A fitted model's guesses for real and hypothetical materials

Compound & Symmetry & Theory & Elastic constant (C12) [GPa] \\
\hline
trigonal La$_{2}$Si$_{4}$BRu$_{3}$ & P3, No. 143 & ML-r²SCAN & 97 \\
Ba6SrZrSn14Pd10 & P4/mmm & ML-r²SCAN & 47 \\